Crystal & Symmetry & Theory & Reflectance at 550 nm [%] \\
\hline
Sn3Sb2Se6 & P-3 & ML-r2SCAN+rVV10 & 44.8 \\
WMn$_3$Ni$_4$ & I4/mmm & ML-r2SCAN & 59.3 \\
Ti$_3$Pb$_2$Se$_2$ & R$\bar{3}$m & ML-r2SCAN & 48.2 \\
NbNi6In & P4/mmm & ML-r2SCAN & 62.8 \\
CaLaYMgZn$_8$ & C2/c & ML-r2SCAN & 62.8 \\
TlMo6Se6S2 & R-3 & ML-r2SCAN & 41.2 \\
La$_3$GaO & P1 & ML-r2SCAN & 57.3 \\
Ta5Pt2 & I4/mmm & ML-r2SCAN & 55.6 \\
Y$_2$ScS$_3$ & Immm & ML-r2SCAN+rVV10 & 70.9 \\
Zn$_{12}$Sn & I4/mmm & ML-r2SCAN & 87.2 \\
Y$_3$PdSi$_3$ & Imm2 & ML-r2SCAN & 43.5 \\
Sr$_3$Sn$_2$ & Cm & ML-r2SCAN & 48.4 \\
CaNiAl$_6$ & P4/mmm & ML-r2SCAN & 55.1 \\
Zr$_4$Ni$_3$Ge$_8$ & Pmm2 & ML-r2SCAN & 53.6 \\
Ta$_7$V$_7$Pb$_4$C$_{12}$ & P$\bar{3}$m1 & ML-r2SCAN & 50.6 \\
SrY$_{13}$Mg$_3$Sn$_3$ & Iba2 & ML-r2SCAN & 48.9 \\
Ca$_3$AlCo$_2$Ge$_5$ & P2$_1$/m & ML-r2SCAN & 45.7 \\
BaAu$_6$Si & R$\bar{3}$m & ML-r2SCAN & 58.5 \\
Y$_3$Pt$_4$Sn$_2$ & C2/m & ML-r2SCAN & 45.9 \\
SrSn$_2$Sb$_2$ & P$\bar{3}$m1 & ML-r2SCAN+rVV10 & 51.5 \\
LaZnNi & P$\bar{6}$2m & ML-r2SCAN & 59.5 \\
Tb3Os & Pnma & ML-r2SCAN & 52.3 \\
Sc2RhAu3Sn4 & P-4m2 & ML-r2SCAN & 56.3 \\
Mg$_{14}$CdBi & P$\bar{3}$m1 & ML-r2SCAN & 85.7 \\
SrCo2Sn2 & P-3m1 & ML-r2SCAN & 45.6 \\
TbMnGa$_3$Ni$_2$ & P2/m & ML-r2SCAN & 50.2 \\
In4AlGe & Pmc21 & ML-r2SCAN & 84.0 \\
ScMg3V2 & P4/mmm & ML-r2SCAN & 59.3 \\
ordered GeIn$_{0.75}$Al$_{0.25}$ & R$\bar{3}$m & ML-r2SCAN & 59.2 \\
HfCu$_4$Ca & F$\bar{4}$3m & ML-r2SCAN & 62.0 \\
Ba2RuO4 & I4/mmm & ML-r2SCAN & 19.0 \\
Sc2TaB6 & Pbam & ML-r2SCAN & 44.1 \\